Estimates for ideal, clean interfaces

With ML-estimated r2SCAN+rVV10, we obtain for the Pm(0001) [P63/mmc]/Sb2Te2Se(0001) [R-3m] interface (remark: this method failed a lab check: work of separation) an ideal work of separation of 1.8 J/m2. With ML-estimated r2SCAN+rVV10, we obtain for the NiB(110) [Cmcm]/CrB(111) [Cmcm] interface an ideal work of separation of 3.98 J/m2. Calculations on the Co(0001) [P63/mmc]/Tl(10-11) [P63/mmc] interface with ML-estimated r2SCAN+rVV10 yield an ideal work of separation of 1.97 J/m2. With ML-estimated r2SCAN+rVV10, we obtain for the Pt3Ge2(101) [Pnma]/CaWO4(112) [I41/a] interface (remark: this method failed a lab check: work of separation) an ideal work of separation of 0.46 J/m2. Calculations on the AlTi4N3(0001) [P63/mmc]/ScPdSb(100) [F-43m] interface with ML-estimated r2SCAN+rVV10 (remark: this method failed a lab check: work of separation) yield an ideal work of separation of 2.8 J/m2. With ML-estimated r2SCAN+rVV10, we obtain for the HgIn(10-14) [R-3m]/PdTe2(0001) [P-3m1] interface an ideal work of separation of 0.91 J/m2. With ML-estimated r2SCAN+rVV10, we obtain for the NbP(101) [I41md]/GaSe(0001) [P63/mmc] interface (remark: this method failed a lab check: work of separation) an ideal work of separation of 0.39 J/m2. With ML-estimated r2SCAN+rVV10, we obtain for the Pt2B(0001) [P63/mmc]/HoNiSb(110) [F-43m] interface (remark: this method failed a lab check: work of separation) an ideal work of separation of 2.93 J/m2. Calculations on Pm-3m ScPd3(100) on Pnma PtGe(001) with ML-estimated r2SCAN+rVV10 yield an ideal work of separation of 3.07 J/m2. With ML-estimated r2SCAN+rVV10, we obtain for the PdTe2(0001) [P-3m1]/CuCl(110) [F-43m] interface (remark: this method failed a lab check: work of separation) an ideal work of separation of 0.32 J/m2. With ML-estimated r2SCAN+rVV10, we obtain for TiAl(101) on C(110) (diamond structure) (remark: this method failed its lab check) an ideal work of separation of 4.77 J/m2. Calculations on the ThN(111) [Fm-3m]/Cu3PSe4(010) [Pmn21] interface with ML-estimated r2SCAN+rVV10 (remark: this method failed a lab check: work of separation) yield an ideal work of separation of 3.38 J/m2. Calculations on the PbTiO3(100) [Pm-3m]/YN(100) [Fm-3m] interface with ML-estimated r2SCAN+rVV10 yield an ideal work of separation of 1.41 J/m2. Calculations on the Pd(100) [Fm-3m]/Si(111) [Fd-3m] interface with ML-estimated r2SCAN+rVV10 (remark: this method failed a lab check: work of separation) yield an ideal work of separation of 4.07 J/m2. Calculations on the AgCl(100) [Fm-3m]/Er2O2Se(01-11) [P-3m1] interface with ML-estimated r2SCAN+rVV10 yield an ideal work of separation of 0.83 J/m2. Calculations on P-3m1 Zr5Te6(10-10) on Fm-3m HgF2(111) with ML-estimated r2SCAN+rVV10 (remark: this method failed a lab check: work of separation) yield an ideal work of separation of 2.56 J/m2. With ML-estimated r2SCAN+rVV10, we obtain for the CdBr2(0001) [P63mc] [4H polytype]/CaS(100) [Fm-3m] interface an ideal work of separation of 0.25 J/m2. Calculations on Cmcm CaTi2O4(001) on Pnma Mg2SiO4(100) with ML-estimated r2SCAN+rVV10 (remark: this method failed a lab check: work of separation) yield an ideal work of separation of 2.19 J/m2. With ML-estimated r2SCAN+rVV10, we obtain for Pm-3m Ti3InN(100) on P63/mmc Tl(0001) an ideal work of separation of 1.55 J/m2. Calculations on Pbam Ru5Si3(010) on R32 Ni3Se2(10-11) with ML-estimated r2SCAN+rVV10 yield an ideal work of separation of 2.31 J/m2. Calculations on the MoP(0001) [P-6m2]/TiAl(101) [P4/mmm] interface with ML-estimated r2SCAN+rVV10 yield an ideal work of separation of 4.87 J/m2. With ML-estimated r2SCAN+rVV10, we obtain for the NbIr(100) [P4/mmm]/MgAl2O4(100) [Fd-3m] interface (remark: this method failed a lab check: work of separation) an ideal work of separation of 2.56 J/m2. With ML-estimated r2SCAN+rVV10, we obtain for the Y2C(0001) [R-3m]/ZrIr3(111) [Pm-3m] interface an ideal work of separation of 3.57 J/m2. Calculations on P-3m1 Co2AlSi2(11-20) on Fm-3m SrF2(110) with ML-estimated r2SCAN+rVV10 (remark: this method failed a lab check: work of separation) yield an ideal work of separation of 0.56 J/m2. With ML-estimated r2SCAN+rVV10, we obtain for the CaCN2(01-12) [R-3m]/YCuS2(100) [Pnma] interface an ideal work of separation of 0.54 J/m2. With ML-estimated r2SCAN+rVV10, we obtain for Pnma MoGe2(100) on P63/mmc Ho(0001) an ideal work of separation of 3.37 J/m2. With ML-estimated r2SCAN+rVV10, we obtain for NiAl(110) on a NbC(110) substrate (remark: this method has passed no lab check, and failed one on pairs that react) an ideal work of separation of 3.33 J/m2. With ML-estimated r2SCAN+rVV10, we obtain for the Zr3Al3C5(0001) [P63/mmc]/Pt(100) [Fm-3m] interface an ideal work of separation of 4.95 J/m2. Calculations on Zn(0001) on a Ca-terminated CaSnO3(010) substrate with ML-estimated r2SCAN+rVV10 (remark: this method failed a lab check: a work of adhesion's change between two substrates) yield an ideal work of separation of 0.85 J/m2. Calculations on the PtCoO2(0001) [R-3m]/Ti6O(0001) [P-31c] interface with ML-estimated r2SCAN+rVV10 yield an ideal work of separation of 7.81 J/m2. With ML-estimated r2SCAN+rVV10, we obtain for P63/mmc Re(10-11) on P6/mmm LaCu2(0001) an ideal work of separation of 3.89 J/m2. Calculations on the ZnTe(100) [F-43m]/Mg3P2(100) [Ia-3] interface with ML-estimated r2SCAN+rVV10 yield an ideal work of separation of 1.04 J/m2.